Properties predicted by machine learning for possibly hypothetical materials (not first-principles results):

With ML-r2SCAN+U shifted to the HSE06 gap, we obtain for MoCr₅Y₅BaO₁₈ in P3 a refractive index at 589 nm of 2.31.

With ML-r2SCAN shifted to the HSE06 gap, we obtain for Cs4Al3AgHg3F23 in P1 a refractive index at 589 nm of 1.76.

With ML-r2SCAN+rVV10 shifted to the HSE06 gap, we obtain for C₉H₁₄N₃O₁₀S₃Dy in P1̄ a refractive index at 589 nm of 1.79.

Calculations on AlZnKAs₂ in Cmme with ML-r2SCAN+rVV10 shifted to the HSE06 gap yield a refractive index at 589 nm of 3.13.

Calculations on Be4Se3S in P-43m with ML-r2SCAN shifted to the HSE06 gap yield a refractive index at 589 nm of 2.39.

Calculations on AmLaO₄ in C2/m with ML-r2SCAN shifted to the HSE06 gap yield a refractive index at 589 nm of 2.62.

Calculations on CrK₃O₃F₃ in R3 with ML-r2SCAN shifted to the HSE06 gap yield a refractive index at 589 nm of 1.74.

Calculations on TaTl₃SeS₃ in R3m with ML-r2SCAN+rVV10 shifted to the HSE06 gap yield a refractive index at 589 nm of 2.90.

With ML-r2SCAN shifted to the HSE06 gap, we obtain for NaEuO2 in I41/a a refractive index at 589 nm of 1.91.

Calculations on Fe₂InCrSrI₆Cl₁₄ in P3₂21 with ML-r2SCAN+U+rVV10 shifted to the HSE06 gap yield a refractive index at 589 nm of 2.20.

Calculations on U₂Lu₃O₁₀ in C2/m with ML-r2SCAN+U shifted to the HSE06 gap yield a refractive index at 589 nm of 2.36.

Calculations on Li₃K₂I₅ in C2/m with ML-r2SCAN shifted to the HSE06 gap + spin-orbit coupling yield a refractive index at 589 nm of 1.89.

With ML-r2SCAN shifted to the HSE06 gap, we obtain for CeAg₂As₂ in P3̄m1 a refractive index at 589 nm of 4.69.

Calculations on MgScBiS4 in Imma with ML-r2SCAN shifted to the HSE06 gap yield a refractive index at 589 nm of 2.90.

With ML-r2SCAN shifted to the HSE06 gap, we obtain for Ga₂Na₂RbK₃H₁₂ in P1̄ a refractive index at 589 nm of 1.68.

Calculations on C₁₀H₁₀B₄S in Cc with ML-r2SCAN+rVV10 shifted to the HSE06 gap yield a refractive index at 589 nm of 2.04.

With ML-r2SCAN shifted to the HSE06 gap + spin-orbit coupling, we obtain for K2BiGaS4 in Pmn21 a refractive index at 589 nm of 2.63.

Calculations on Y3AgGeTe7 in P63 with ML-r2SCAN+rVV10 shifted to the HSE06 gap yield a refractive index at 589 nm of 4.08.

Calculations on RbMnBi in P4/nmm with ML-r2SCAN+rVV10 shifted to the HSE06 gap yield a refractive index at 589 nm of 3.79.

Calculations on In₂CdI₂Cl₂ in C2/m with ML-r2SCAN+rVV10 shifted to the HSE06 gap yield a refractive index at 589 nm of 2.49.

With ML-r2SCAN+rVV10 shifted to the HSE06 gap, we obtain for AuRbCuBr in R3m a refractive index at 589 nm of 2.54.

With ML-r2SCAN shifted to the HSE06 gap + spin-orbit coupling, we obtain for In₇Cd₄BTe₁₆ in P1 a refractive index at 589 nm of 3.56.

With ML-r2SCAN+rVV10 shifted to the HSE06 gap, we obtain for C₁₂H₂₄Br₂SrN₆O₇ in C2 a refractive index at 589 nm of 1.67.

With ML-r2SCAN shifted to the HSE06 gap, we obtain for LiAgO2 in P42/mmc a refractive index at 589 nm of 2.57.

With ML-r2SCAN shifted to the HSE06 gap + spin-orbit coupling, we obtain for Pb₂SrSe₃ in Immm a refractive index at 589 nm of 4.26.

With ML-r2SCAN shifted to the HSE06 gap, we obtain for Rb2NpTa3O12 in R-3m a refractive index at 589 nm of 2.14.

With ML-r2SCAN shifted to the HSE06 gap, we obtain for Rb2Bi2US6 in C2/m a refractive index at 589 nm of 2.40.

With ML-r2SCAN+rVV10 shifted to the HSE06 gap, we obtain for C₁₈H₃₈Cl₄CoO₄Zn₂ in P1̄ a refractive index at 589 nm of 1.61.

Calculations on Al₇ScP₈ in P3m1 with ML-r2SCAN shifted to the HSE06 gap yield a refractive index at 589 nm of 3.01.

Calculations on Ba₃GdP₃ in P6₃/mmc with ML-r2SCAN shifted to the HSE06 gap yield a refractive index at 589 nm of 3.36.

With ML-r2SCAN+U+rVV10 shifted to the HSE06 gap, we obtain for nickel(II) perrhenate (NiRe₂O₈) in P3̄m1 a refractive index at 589 nm of 2.03.

With ML-r2SCAN+rVV10 shifted to the HSE06 gap, we obtain for MgZnBeS3 in Pca21 a refractive index at 589 nm of 2.23.